- Sr2Sb2O7 in Imma, #74, Sr(Sb) center, under the most favorable growth conditions for the defect: ML-r2SCAN with HSE06 band edges (remark: further charges may be stable) formation energy with the Fermi level at midgap 5.14 eV
- Hf3SiO8 in I-42m, #121, F(O) center, under the most favorable growth conditions for the defect: ML-r2SCAN with HSE06 band edges (remark: further charges may be stable) formation energy with the Fermi level at midgap -0.74 eV
- Am2TiO5 in Pnma, #62, H(i) center: an ML model of the study of a defect (r2SCAN, against HSE06's band edges) (remark: further charges may be stable) E_f(defect) at EF = (EV + EC)/2 for the most favorable chemical potentials 0.75 eV
- NH4SmI4 in P2/c, #13, v(H) center, under the most favorable growth conditions for the defect: ML-r2SCAN with HSE06 band edges (remark: further charges may be stable) formation energy with the Fermi level at midgap 0.91 eV
- CuCdGaS3 in Cm, #8, H(i) center, under the most favorable growth conditions for the defect: ML-r2SCAN with HSE06 band edges (remark: further charges may be stable) formation energy with the Fermi level at midgap 1.52 eV
- LiCd2Zn2AlS6 in P2_1, #4, Si(S) center: an ML model of the study of a defect (r2SCAN+rVV10, against HSE06's band edges, with one trapped carrier's self-interaction removed) (remark: further charges may be stable) E_f(defect) at EF = (EV + EC)/2 for the most favorable chemical potentials 3.24 eV
- Ge8Se7S in P-1, #2, H(i) center, under the most favorable growth conditions for the defect: ML-r2SCAN+rVV10 with HSE06 band edges (remark: further charges may be stable) formation energy with the Fermi level at midgap 1.57 eV
- Tl3SbO3 in P-1, #2, Cu(i) center, under the most favorable growth conditions for the defect: ML-r2SCAN with HSE06 band edges (remark: further charges may be stable) formation energy with the Fermi level at midgap 0.77 eV
- Li4Zn3S5 in I-4m2, #119, Au(Li) center, under the most favorable growth conditions for the defect: ML-r2SCAN with HSE06 band edges (remark: further charges may be stable) formation energy with the Fermi level at midgap 0.90 eV
- Ga3Se2S in C2/m, Ga vacancy, in the growth that favours it most: ML-r2SCAN with HSE06 band edges (remark: further charges may be stable) formation energy with the Fermi level at midgap 1.57 eV
- double perovskite Ba2TmNbO6, B(O) center, under the most favorable growth conditions for the defect: ML-r2SCAN with HSE06 band edges (remark: further charges may be stable) formation energy with the Fermi level at midgap 1.81 eV
- Ga4GeO8 in C2/m, #12, F(O) center, under the most favorable growth conditions for the defect: ML-r2SCAN with HSE06 band edges (remark: further charges may be stable) formation energy with the Fermi level at midgap -0.53 eV
- LaVO4 in C2/c, V on La's site, in the growth that favours it most: ML-r2SCAN with HSE06 band edges (remark: further charges may be stable) formation energy with the Fermi level at midgap 2.08 eV
- P in P-1, #2, O(P) center, under the most favorable growth conditions for the defect: ML-r2SCAN+rVV10 with HSE06 band edges (remark: further charges may be stable) formation energy with the Fermi level at midgap 1.82 eV
- Ca4Ta2O9 in P2_1/c, #14, Cl(O) center, under the most favorable growth conditions for the defect: ML-r2SCAN with HSE06 band edges (remark: further charges may be stable) formation energy with the Fermi level at midgap 0.48 eV
- AuAl5S8 in F-43m, #216, Au(Al) center, under the most favorable growth conditions for the defect: ML-r2SCAN+rVV10 with HSE06 band edges (remark: further charges may be stable) formation energy with the Fermi level at midgap 0.38 eV